Approximate values from a learned model for possibly hypothetical materials (not calculations):

Compound; Space group; Method; Electronic polarizability αe [Å³ per formula unit]
monoclinic ZrMoO5; #15; ML-HSE06; 12.7
triclinic SrP2F12; #2; ML-HSE06; 10.1